formula	space group	functional	remark	result
SnAl2ZnO5	I4mm, tetragonal	ML-r2SCAN+rVV10	-	effective mass of holes 1.71 m_e
amorphous As30Si9Te45S16	-	ML-r2SCAN+rVV10	a learned potential made the glass	density (d) 4.60 g cm⁻³
GdCoBa4	C2/c, monoclinic	ML-r2SCAN+rVV10	-	ω_p 1.35 eV
a-Al2O3–largely disordered La3Cu interface	-	ML-r2SCAN	a learned potential made the glass	work of separation W_sep without relaxation 3.76 J/m2